Learned estimates of DFT results (not simulated directly)

ML-r2SCAN+rVV10 with HSE06 band edges gives monolayer InSe on Cd(0001) (remark: this method failed a lab check) a barrier height ΦBn of 0.05 eV.
ML-r2SCAN+rVV10 with HSE06 band edges gives the single-layer Bi2Se3/IrTe2 interface (remark: this method failed a lab check) a barrier height ΦBn of -0.40 eV.
ML-r2SCAN+rVV10 with HSE06 band edges predicts that the single-layer GeS/TiTe2 interface (remark: this method failed a lab check) has a barrier height ΦBn of 1.79 eV.
ML-r2SCAN+rVV10 with HSE06 band edges predicts that the single-layer InSe/CoSi2 (110) interface (remark: this method failed a lab check) has a barrier height ΦBn of 0.51 eV.
ML-r2SCAN+rVV10 with HSE06 band edges predicts that the single-layer MoSSe (Se side down)/PdTe2 interface (remark: this method failed a lab check) has a barrier height ΦBn of 1.09 eV.
ML-r2SCAN+rVV10 with HSE06 band edges gives monolayer PtTe2 on Os(10-10) (remark: this method failed a lab check) a barrier height ΦBn of 1.11 eV.
ML-r2SCAN+rVV10 with HSE06 band edges gives the single-layer ZrNCl/Sb (01-12) interface (remark: this method failed a lab check) a barrier height ΦBn of 0.19 eV.
ML-r2SCAN+rVV10 with HSE06 band edges gives the single-layer PtTe2/Zr (0001) interface (remark: this method failed a lab check) a barrier height ΦBn of 1.00 eV.
ML-r2SCAN+rVV10 with HSE06 band edges gives the single-layer PdSe2/Y (10-10) interface (remark: this method failed a lab check) a barrier height ΦBn of 1.17 eV.
ML-r2SCAN+rVV10 with HSE06 band edges gives the single-layer GeS/ZrC (100) interface (remark: this method failed a lab check) a barrier height ΦBn of 1.21 eV.
ML-r2SCAN+rVV10 with HSE06 band edges predicts that monolayer WSSe (Se side down) on Ir(111) (remark: this method failed a lab check) has a barrier height ΦBn of 1.15 eV.
ML-r2SCAN+rVV10 with HSE06 band edges predicts that monolayer Sb2Te3 on Zn(0001) (remark: this method failed a lab check) has a barrier height ΦBn of -0.18 eV.